* C6H3B3F9K3 (P-1): ML-r2SCAN+rVV10 effective mass of electrons 4.7 m₀
* CaPdCuN2 (P-4m2): ML-r2SCAN bulk modulus K 136 GPa
* Bi3 Cs3 S8 Zr1 (R-3m, no. 166): ML-r2SCAN+rVV10 effective hole mass 1.04 m₀
* Cu2 Hf1 O4 (I41/a, no. 88): ML-r2SCAN effective mass of electrons 2.03 m₀
* C5 Ca5 In2 O12 Y2 (R-3m, no. 166): ML-r2SCAN and r2SCAN+rVV10 static relative permittivity 15.8
* Fm-3m RbBr(100) on R-3m RbHoSe2(10-14): ML-r2SCAN+rVV10 with HSE06 band edges (remark: 4f levels left out) E_v(RbBr) - E_v(RbHoSe2) -2.22 eV
* Cr(110)/Ni2B(112) (CuAl2 type): ML-r2SCAN+rVV10 (remark: this method failed a lab check) interface separation energy 4.43 J/m^2
* Cs8 O6 Ru1 (R-3, no. 148): ML-HSE06 estimated energy band gap 1.44 eV
* Ni1 O6 Tc2 Zn1 (F-43m, no. 216): ML-r2SCAN+U static relative permittivity 14.0
* Al1 Ga7 S12 Se4 Sn2 (Pnma, no. 62): ML-r2SCAN+rVV10 modulus of rigidity (G) 20.3 GPa
* InBO3 (R-3c), (10-14) surface: ML-r2SCAN VBM depth below vacuum 7.14 eV
* Al1 F6 Ga1 (R-3, no. 148), Si replacing Al (SiAl), Δμ at the growth limit of lowest defect ΔH_f: ML-r2SCAN with HSE06 band edges (remark: further charges may be stable) formation energy ΔE_f with the Fermi level at the center of the bandgap -0.86 eV